Estimates from a network trained on simulations for known or invented materials (not calculations).

ML-r2SCAN+rVV10 gives Al₂Bi₂TeSe₅ (space group P1̄) a predicted least direct gap of 1.4 eV.